Estimates, from a fitted model

For each compound: ML-estimated heat of formation [eV per atom]; ML-estimated polycrystalline bulk modulus [GPa]; ML-estimated volume per atom [Å³]; ML-estimated hardness [GPa]; ML-estimated shear modulus [GPa]
Fe₃Ir₂F₁₇, -2.03, 19.9, 13.14, 3.58, 18.3
Mg₂S₃, -1.30, 60, 19.53, 3.27, 33.7
Li₀.₈₈Ag₀.₁₂, -0.02, 19.5, 18.84, 0.365, 7.6
Mn₂TaIn (space group Fm3̄m), -0.13, 125, 16.03, 5.3, 65
gadolinium(II) oxide (space group Fm3̄m), -3.13, 151, 14.74, 7.2, 82
NaH₂SeNO₃ (space group P2₁/c), -0.94, 23.8, 12.17, 1.07, 12.5
GeBiSeIBr₄, -0.56, 16.5, 33.4, 0.83, 8.2
Sr₀.₉Ca₀.₁O, -3.09, 95, 16.71, 4.97, 59
Tl₂SeBr₆, -0.54, 19.3, 31.3, 0.63, 8.4
CsSn₄, -0.23, 26.2, 35.1, 1.23, 12.2
SrHCl₀.₉₈Br₀.₀₂, -1.81, 41.0, 19.72, 1.35, 24.6
Rb6Mo10O33, -2.08, 24.8, 16.96, 2.24, 13.1
Gd₂IrO₅, -2.72, 152, 13.40, 8.2, 60
MoOs, -0.01, 323, 14.66, 5.1, 147
Hg₇.₅P₄Cl₅.₄I₀.₆, -0.49, 33.3, 24.8, 1.06, 13.1